Estimates, from a fitted model

For each compound: ML-estimated band gap [electronvolts]; ML-estimated high-frequency dielectric constant
CsPb₂Cl₃.₄₃Br₁.₅₇: 4.10 4.1
Sr1.8Ca0.2ZnO2Cl2: 3.77 3.5
Ge₀.₇P₀.₃: 0.77 17
Cs2Gd2Sb2O9: 3.93 3.6
Sr₂YCrTa₂O₁₀: 2.75 4.3